RuP2Te6 (C2/m, No. 12) by ML-r2SCAN meta-GGA → volume-specific absorption cross-section σ_abs/V of a small sphere in H₂O (700–1350 nm) 3.79 μm²/μm³